ScZrSn2 [#13]
functional: ML-r²SCAN
plasma frequency: 2.65 eV